Estimated by a model fitted to DFT

With surrogate r²SCAN+rVV10, we obtain for Pnma Ru2Si(010) on Cmcm TiSi2(021) a work of separation W_sep of 3.94 J/m².
Calculations on SnO2-terminated cubic perovskite-structured BaSnO3(001) covered by Ir(001) with surrogate r²SCAN+rVV10 (remark: this method failed a lab check: a work of adhesion's change between two substrates) yield a work of separation W_sep of 2.37 J/m².
Calculations on I4/mcm Cr5B3(112) on P-3m1 SnS2(0001) with surrogate r²SCAN+rVV10 (remark: this method failed a lab check: work of separation) yield a work of separation W_sep of 3.64 J/m².
With surrogate r²SCAN+rVV10, we obtain for L21 Co2FeAl(111) covered by fluorite-type PtIn2(111) a work of separation W_sep of 2.56 J/m².